Estimates from a network trained on simulations (not calculations):

compound & theory & specific interface energy γ$_i$ [J/m2] \\
\hline
Mo/AlGaAs$_2$(001) interface & ML-r2SCAN & 1.46 \\
Mo3Si on InP(110) & ML-r2SCAN & 1.37 \\
NbN on CdS(10-10) & ML-r2SCAN & 0.09 \\
AuIn$_2$/ZnS(110) interface & ML-r2SCAN & 0.74 \\
Pt$_2$Si/c-BN(110) interface & ML-r2SCAN & 3.73 \\
Nb3Pt on AlGaSb2(110) & ML-r2SCAN & 0.74 \\
MgRh/c-BN(001) interface & ML-r2SCAN & 4.11 \\
RuO2 on Ga2AsP(001) & ML-r2SCAN & -1.68 \\
VPt2 on GaN(10-10) & ML-r2SCAN & 1.79 \\
ZrIr$_2$/ZnO(000$\bar{1}$) interface & ML-r2SCAN & -1.66 \\
Y$_3$Ge$_5$/CdZnTe$_2$(001) interface & ML-r2SCAN & -0.25 \\
Ca$_5$Au$_2$/Ge(110) interface & ML-r2SCAN & -0.49 \\
IrO2 on AlAs(001) & ML-r2SCAN & -4.68 \\
Mo$_5$Si$_3$/InAs(100) interface & ML-r2SCAN & 1.45 \\
ZrIr$_3$/InAlAs$_2$(001) interface & ML-r2SCAN & 0.64 \\
ScCo/InAlAs$_2$(110) interface & ML-r2SCAN & -0.05 \\
TiAl$_3$/Ge(110) interface & ML-r2SCAN & 1.01 \\
AuAl2 on BeTe(001) & ML-r2SCAN & 0.95 \\
Zr$_3$Cu$_4$Si$_2$/AlAs(110) interface & ML-r2SCAN & 0.74 \\
RhSn/AlGaN$_2$(0001) interface & ML-r2SCAN & 1.75 \\
BaSi/F-terminated diamond(111) interface & ML-r2SCAN & -5.56 \\
YNi3 on 3C-SiC(001) & ML-r2SCAN & 1.27 \\
TiIr/ZnTe(001) interface & ML-r2SCAN & 0.92 \\
Nb$_3$Te/Si(100) interface, with interfacial As & ML-r2SCAN & 0.57 \\
Hf$_2$Pd/c-BN(001) interface & ML-r2SCAN & 2.34 \\
PtSn$_4$/SiGe(100) interface & ML-r2SCAN & 0.67 \\
Sr$_5$Si$_3$/AlN(000$\bar{1}$) interface & ML-r2SCAN & 1.53 \\
NbRh3 on 6H-SiC(0001) & ML-r2SCAN & 0.75 \\
HfC/GaN(10$\bar{1}$0) interface & ML-r2SCAN & 1.35 \\
HfSi/AlN(000$\bar{1}$) interface & ML-r2SCAN & 2.31 \\
AuZn/AlGaN$_2$(10$\bar{1}$0) interface & ML-r2SCAN & 1.35 \\
ScH$_2$/GaP(110) interface & ML-r2SCAN & 0.22 \\